Values estimated by a neural network for materials that may not exist:

ML-r2SCAN+rVV10 with HSE06 band edges predicts that CdTe(110) with a K(110) overlayer (remark: this method failed a lab check) has an n-type SBH of -0.03 eV.
ML-r2SCAN+rVV10 with HSE06 band edges gives SrMg2Bi2(0001) with a ZrSi2(001) overlayer (remark: this method failed a lab check) an n-type SBH of 0.83 eV.
ML-r2SCAN+rVV10 with HSE06 band edges gives rhombohedral LaAlO3(01-12) with a V3Sn(100) overlayer (remark: this method failed a lab check) an n-type SBH of 1.78 eV.
ML-r2SCAN+rVV10 with HSE06 band edges predicts that CaF2(111) with a TiRu(110) overlayer (remark: this method failed a lab check) has an n-type SBH of 2.74 eV.
ML-r2SCAN+rVV10 with HSE06 band edges predicts that rhombohedral Al2O3(0001) with a Ta2C(0001) overlayer (remark: this method failed a lab check) has an n-type SBH of 3.97 eV.
ML-r2SCAN+rVV10 with HSE06 band edges gives P-62m Pd2Si(10-10) on I4/mmm SnF4(001) (remark: this method failed a lab check) an n-type SBH of 0.08 eV.
ML-r2SCAN+rVV10 with HSE06 band edges gives CaO(100) with a Pt3Ge(101) overlayer (remark: this method failed a lab check) an n-type SBH of 2.65 eV.
ML-r2SCAN+rVV10 with HSE06 band edges gives 6H SiC(0001)B with a LaCu2(10-11) overlayer (remark: this method failed a lab check) an n-type SBH of 1.30 eV.
ML-r2SCAN+rVV10 with HSE06 band edges predicts that WSe2(0001) with a TiC(100) overlayer (remark: this method failed a lab check) has an n-type SBH of 0.68 eV.
ML-r2SCAN+rVV10 with HSE06 band edges predicts that Lu2Si2O7(010) with a MoC(10-10) overlayer (remark: this method failed a lab check) has an n-type SBH of 3.91 eV.
ML-r2SCAN+rVV10 with HSE06 band edges gives Mg2Si(111) with a RuO2(100) overlayer (remark: this method failed a lab check) an n-type SBH of 0.37 eV.
ML-r2SCAN+rVV10 with HSE06 band edges gives In2Si2O7(110) with a TiC(100) overlayer (remark: this method failed a lab check) an n-type SBH of 1.21 eV.
ML-r2SCAN+rVV10 with HSE06 band edges gives La2Zr2O7(110) with a TiB2(10-11) overlayer (remark: this method failed a lab check) an n-type SBH of 1.87 eV.
ML-r2SCAN+rVV10 with HSE06 band edges predicts that Fm-3m NdSe(100) on P212121 BaSiO3(001) (remark: this method failed a lab check; 4f levels left out) has an n-type SBH of 0.90 eV.
ML-r2SCAN+rVV10 with HSE06 band edges gives BaTiF6(11-20) with a ScSb(100) overlayer (remark: this method failed a lab check) an n-type SBH of 0.45 eV.
ML-r2SCAN+rVV10 with HSE06 band edges gives Fddd TiSi2(111) on I-42d AgInSe2(110) (remark: this method failed a lab check) an n-type SBH of -0.22 eV.
ML-r2SCAN+rVV10 with HSE06 band edges gives LaYO3(100) with a PdSi(011) overlayer (remark: this method failed a lab check) an n-type SBH of 2.51 eV.
ML-r2SCAN+rVV10 with HSE06 band edges gives Pb2O3(10-1) with a Ta2B(001) overlayer (remark: this method failed a lab check) an n-type SBH of 0.27 eV.
ML-r2SCAN+rVV10 with HSE06 band edges predicts that NaCl(100) with a Tm(0001) overlayer (remark: this method failed a lab check; 4f levels left out) has an n-type SBH of 0.93 eV.
ML-r2SCAN+rVV10 with HSE06 band edges gives c-BN(110) with a Ru(10-10) overlayer (remark: this method failed a lab check) an n-type SBH of 3.20 eV.
ML-r2SCAN+rVV10 with HSE06 band edges predicts that P213 CoSi(111) on Pmn21 AgCu2PS4(010) (remark: this method failed a lab check) has an n-type SBH of 1.66 eV.
ML-r2SCAN+rVV10 with HSE06 band edges gives tetragonal RaF2(101) with a TiIr3(110) overlayer (remark: this method failed a lab check) an n-type SBH of 2.43 eV.
ML-r2SCAN+rVV10 with HSE06 band edges predicts that InSe(0001) (P63/mmc) with a LiZn(111) overlayer (remark: this method failed a lab check) has an n-type SBH of -0.11 eV.
ML-r2SCAN+rVV10 with HSE06 band edges gives CuSbS2(001) with a MgCu2(111) overlayer (remark: this method failed a lab check) an n-type SBH of 0.55 eV.
ML-r2SCAN+rVV10 with HSE06 band edges gives Nb2O5(100) with a NbGe2(10-10) overlayer (remark: this method failed a lab check) an n-type SBH of 0.30 eV.
ML-r2SCAN+rVV10 with HSE06 band edges predicts that Pmmn CuTe(001) on Cmcm YBO3(100) (remark: this method failed a lab check) has an n-type SBH of 4.83 eV.
ML-r2SCAN+rVV10 with HSE06 band edges predicts that GeS(100) with a W2C(101) overlayer (remark: this method failed a lab check) has an n-type SBH of 0.63 eV.
ML-r2SCAN+rVV10 with HSE06 band edges predicts that LuNbO4(010) with an YNi2(100) overlayer (remark: this method failed a lab check) has an n-type SBH of 0.67 eV.
ML-r2SCAN+rVV10 with HSE06 band edges gives I4/mmm In(110) on R-3m GaGeTe(0001) (remark: this method failed a lab check) an n-type SBH of 0.25 eV.
ML-r2SCAN+rVV10 with HSE06 band edges predicts that CaF2(111) with a MoP(10-10) overlayer (remark: this method failed a lab check) has an n-type SBH of 4.37 eV.
ML-r2SCAN+rVV10 with HSE06 band edges gives MgPdF6(01-12) with an IrO2(100) overlayer (remark: this method failed a lab check) an n-type SBH of 0.84 eV.
ML-r2SCAN+rVV10 with HSE06 band edges predicts that Pm-3n Nb3Pt(111) on P-3m1 PtS2(0001) (remark: this method failed a lab check) has an n-type SBH of 0.76 eV.